Machine-learning estimates, not calculations

Compound; Space group; Case; Method; Result
zincblende InP; F-43m; I_P–Cd_In complex; ML-HSE06; binding energy (positive if they attract) (Cd_In(-1) + I_P(+2) → Cd_In–I_P(+1)) 0.87 eV
bixbyite In2O3; -; C_In–Be_In complex; ML-predicted HSE06; binding energy (positive if they attract) (Fermi level at the conduction band's bottom) 0.89 eV
monoclinic HfO2; -; H_i–Sn_Hf complex; surrogate HSE06; binding energy (positive if they attract) (between neutral defects) 1.13 eV
cubic CaF2; Fm-3m; Y_Ca–Si_Ca complex; ML-estimated HSE06; binding energy (positive if they attract) (Si_Ca(-2) + Y_Ca(+1) → Si_Ca–Y_Ca(-1)) 1.35 eV
wurtzite ZnO; P6_3mc; I_O–Ag_Zn complex; surrogate HSE06; binding energy (positive if they attract) (Fermi level at the conduction band's bottom) 0.9 eV
diamond cubic Si; Fd-3m; interstitial C next to interstitial Mn; estimated HSE06; binding energy (positive if they attract) (between neutral defects) 2.25 eV
orthorhombic Si2N2O; Cmc2_1; Sc_Si–Cl_O complex; surrogate HSE06; binding energy (positive if they attract) (between neutral defects) 5.56 eV
diamond-cubic Ge; Fd-3m; Te on Ge's site next to Te on Ge's site; estimated HSE06; binding energy (positive if they attract) (between neutral defects) -0.13 eV
alpha-Al2O3; R-3c; Mn_Al–Li_Al complex; surrogate HSE06; binding energy (positive if they attract) (between neutral defects) 2.55 eV
cubic Y2O3; -; vanadium interstitial defect paired with Zr at the Y position; surrogate HSE06; binding energy (positive if they attract) (Zr_Y(+1) + vanadium_i(0) → Zr_Y–vanadium_i(+1)) 0.34 eV
cubic ZnTe; F-43m; Sb_Zn–Mg_Zn complex; ML-predicted HSE06; binding energy (positive if they attract) (Mg_Zn(0) + Sb_Zn(+1) → Mg_Zn–Sb_Zn(+1)) 0.14 eV
alpha-quartz SiO2; -; O_i–Al_Si complex; ML-HSE06; binding energy (positive if they attract) (Fermi level at the conduction band's bottom) -1.47 eV
wurtzite AlN; P6_3mc; N_i–C_N complex; ML-HSE06; binding energy (positive if they attract) (C_N(-1) + N_i(-3) → C_N–N_i(-4)) -1.2 eV
monoclinic InGaZnO4; P2/m; Ti_In–Be_In complex, chemically ordered alloy; ML-HSE06; binding energy (positive if they attract) (Be_In(-1) + Ti_In(+1) → Be_In–Ti_In(0)) 0.45 eV
zincblende AlAs; -; Li_i–P_Al complex; surrogate HSE06; binding energy (positive if they attract) (P_Al(0) + Li_i(+1) + 2 e⁻ → P_Al–Li_i(-1)) 0.58 eV
zincblende Si0.5Ge0.5; F-43m; Ni_i–C_Si complex, chemically ordered alloy; surrogate HSE06; binding energy (positive if they attract) (C_Si(0) + Ni_i(0) → C_Si–Ni_i(0)) 0.2 eV
monoclinic Ga2O3; -; Zn_Ga–Mn_Ga complex; estimated HSE06; binding energy (positive if they attract) (Fermi level at the conduction band's bottom) -0.41 eV
rhombohedral LaAlO3; R-3c; S_O–Hf_Al complex; ML-estimated HSE06; binding energy (positive if they attract) (Hf_Al(+1) + S_O(+6) → Hf_Al–S_O(+7)) -0.86 eV
monoclinic ZrO2; P2_1/c; C_O–Ba_Zr complex; ML-estimated HSE06; binding energy (positive if they attract) (Ba_Zr(-2) + C_O(0) → Ba_Zr–C_O(-2)) 1.13 eV
zincblende BAs; -; F_As–Cd_B complex; estimated HSE06; binding energy (positive if they attract) (Cd_B(-1) + F_As(+1) → Cd_B–F_As(0)) 2.34 eV
zincblende GaAs; F-43m; Mo_Ga–I_As complex; ML-predicted HSE06; binding energy (positive if they attract) (Fermi level at mid-gap) 0.59 eV
monoclinic ordered Hf0.5Zr0.5O2; Pc; F_i–Va_Hf complex, chemically ordered alloy; surrogate HSE06; binding energy (positive if they attract) (v_Hf(0) + F_i(-1) → v_Hf–F_i(-1)) 2.03 eV
4H-SiC; -; I_C–C_Si complex; ML-HSE06; binding energy (positive if they attract) (C_Si(0) + I_C(-1) → C_Si–I_C(-1)) 2.28 eV
cubic BN; -; Mg_B–F_N complex; ML-HSE06; binding energy (positive if they attract) (F_N(0) + Mg_B(-1) → F_N–Mg_B(-1)) 2.02 eV